ML estimates for possibly hypothetical materials (not first-principles results):

When Sc4Al4In3O10F4 in P4mm is calculated with ML-r2SCAN, from the Fermi surface, the mean plasma energy ħω_p is 2.3 eV.
We ran ML-r2SCAN meta-GGA on La3YAl2 in Pmc2_1 and found that its plasma frequency ωp is 2.0 eV.
We ran ML-r2SCAN meta-GGA on La2Sc5ZnRh7 in P222_1 and found that its plasma frequency ωp is 3.1 eV.
When InBi6 in R-3 is calculated with ML-r2SCAN meta-GGA, the plasma frequency ωp is 4.6 eV.
We ran ML-r2SCAN meta-GGA on Au8Sb in P6/mmm and found that its plasma frequency ωp is 5.8 eV.
When GaVTe3 in P4/mmm is calculated with ML-r2SCAN+rVV10, the plasma frequency ωp is 1.7 eV.
We ran ML-r2SCAN meta-GGA on Y4PtRh3 in Cmcm and found that its plasma frequency ωp is 3.8 eV.
When CaLuY2Co4C4 in Amm2 is calculated with ML-r2SCAN meta-GGA, the plasma frequency ωp is 1.6 eV.
We ran ML-r2SCAN meta-GGA on Pd2MnB2 in P4/mbm and found that its plasma frequency ωp is 3.6 eV.
We ran ML-r2SCAN+rVV10 on Y3Sn4Te8 in C2/m and found that its plasma frequency ωp is 1.9 eV.
We ran ML-r2SCAN meta-GGA on Mo6In in R-3m and found that its plasma frequency ωp is 4.2 eV.
We ran ML-r2SCAN meta-GGA on MgPd5Bi in P4/mmm and found that its plasma frequency ωp is 4.7 eV.
When Hf3InAg2Pt12Au3 in P4/mmm is calculated with ML-r2SCAN meta-GGA, the plasma frequency ωp is 3.9 eV.
We ran ML-r2SCAN meta-GGA on Mg3HfRh12 in P4/mmm and found that its plasma frequency ωp is 4.8 eV.
We ran ML-r2SCAN meta-GGA on Y3Fe4Ge4 in C2/m and found that its plasma frequency ωp is 1.5 eV.
When LaOsGeSi in P2_1/m is calculated with ML-r2SCAN meta-GGA, the plasma frequency ωp is 3.4 eV.
When Sr4AuGa3 in Pmm2 is calculated with ML-r2SCAN meta-GGA, the plasma frequency ωp is 2.9 eV.
We ran ML-r2SCAN+rVV10 on La6Si2SbTe3 in C2/m and found that its plasma frequency ωp is 2.5 eV.
We ran ML-r2SCAN meta-GGA on Fe3InN in Pm-3m and found that its plasma frequency ωp is 2.8 eV.
When SbGa2Al2 in I4/mmm is calculated with ML-r2SCAN meta-GGA, the plasma frequency ωp is 7.2 eV.
When La2Cu3AlGe4 in P-4m2 is calculated with ML-r2SCAN meta-GGA, the plasma frequency ωp is 3.2 eV.
When LuCoC2 in Amm2 is calculated with ML-r2SCAN meta-GGA, the plasma frequency ωp is 2.6 eV.
When Sc2Ir3Ga in R-3m is calculated with ML-r2SCAN, from the Fermi surface, the mean plasma energy ħω_p is 3.5 eV.
When Sr4Ga2Ni3Ge8Pt3 in Cm is calculated with ML-r2SCAN meta-GGA, the plasma frequency ωp is 4.1 eV.